Output of a DFT surrogate for possibly hypothetical materials:

ML-r2SCAN+rVV10 with HSE06 band edges predicts that the NiSi2(111)/WS2 monolayer junction (remark: this method failed a lab check) has an n-SBH of 0.75 eV.
ML-r2SCAN+rVV10 with HSE06 band edges predicts that the RuAl(110)/WSe2 monolayer junction (remark: this method failed a lab check) has an n-SBH of 0.86 eV.
ML-r2SCAN+rVV10 with HSE06 band edges gives the Hf(10-10)/InSe monolayer junction (remark: this method failed a lab check) an n-SBH of 0.99 eV.
ML-r2SCAN+rVV10 with HSE06 band edges predicts that monolayer BiOBr on NiTe2 (remark: this method failed a lab check) has an n-SBH of -0.15 eV.
ML-r2SCAN+rVV10 with HSE06 band edges predicts that the TiSe2/PtS2 monolayer junction (remark: this method failed a lab check) has an n-SBH of 1.18 eV.
ML-r2SCAN+rVV10 with HSE06 band edges predicts that the RhTe2/α-In2Se3 monolayer (tetrahedral In down) junction (remark: this method failed a lab check) has an n-SBH of 0.99 eV.
ML-r2SCAN+rVV10 with HSE06 band edges predicts that the AuIn2(111)/h-BN monolayer junction (remark: this method failed a lab check) has an n-SBH of 2.69 eV.
ML-r2SCAN+rVV10 with HSE06 band edges gives monolayer SnS2 on NbC(100) (remark: this method failed a lab check) an n-SBH of 0.14 eV.
ML-r2SCAN+rVV10 with HSE06 band edges gives monolayer GaSe on Au(111) (remark: this method failed a lab check) an n-SBH of 1.03 eV.
ML-r2SCAN+rVV10 with HSE06 band edges predicts that monolayer MoTe2 on Td-WTe2 (remark: this method failed a lab check) has an n-SBH of 0.97 eV.
ML-r2SCAN+rVV10 with HSE06 band edges predicts that the VSe2/PbI2 monolayer junction (remark: this method failed a lab check) has an n-SBH of 0.95 eV.
ML-r2SCAN+rVV10 with HSE06 band edges predicts that the Ru(0001)/GaS monolayer junction (remark: this method failed a lab check) has an n-SBH of 0.82 eV.
ML-r2SCAN+rVV10 with HSE06 band edges predicts that the Sb(0001)/ZrS2 monolayer junction (remark: this method failed a lab check) has an n-SBH of 0.25 eV.
ML-r2SCAN+rVV10 with HSE06 band edges gives the graphite/phosphorene monolayer junction (remark: this method failed a lab check) an n-SBH of 0.74 eV.
ML-r2SCAN+rVV10 with HSE06 band edges predicts that the Ni(110)/phosphorene monolayer junction (remark: this method failed a lab check) has an n-SBH of 0.70 eV.
ML-r2SCAN+rVV10 with HSE06 band edges gives the NbSe2/PtS2 monolayer junction (remark: this method failed a lab check) an n-SBH of 1.40 eV.
ML-r2SCAN+rVV10 with HSE06 band edges predicts that the 1T-TaSe2/InSe monolayer junction (remark: this method failed a lab check) has an n-SBH of 0.84 eV.
ML-r2SCAN+rVV10 with HSE06 band edges gives monolayer PtSe2 on ZrTe2 (remark: this method failed a lab check) an n-SBH of 0.90 eV.
ML-r2SCAN+rVV10 with HSE06 band edges gives the VN(100)/SnSe monolayer junction (remark: this method failed a lab check) an n-SBH of 0.40 eV.
ML-r2SCAN+rVV10 with HSE06 band edges gives the Cd(0001)/α-In2Se3 monolayer (octahedral In down) junction (remark: this method failed a lab check) an n-SBH of -0.57 eV.
ML-r2SCAN+rVV10 with HSE06 band edges gives the Y(0001)/α-In2Se3 monolayer (octahedral In down) junction (remark: this method failed a lab check) an n-SBH of 0.05 eV.
ML-r2SCAN+rVV10 with HSE06 band edges predicts that the Ti3C2Cl2/InSe monolayer junction (remark: this method failed a lab check) has an n-SBH of 0.56 eV.
ML-r2SCAN+rVV10 with HSE06 band edges gives monolayer PbI2 on Ta(110) (remark: this method failed a lab check) an n-SBH of 1.12 eV.
ML-r2SCAN+rVV10 with HSE06 band edges gives the RuO2(110)/WSe2 monolayer junction (remark: this method failed a lab check) an n-SBH of 1.63 eV.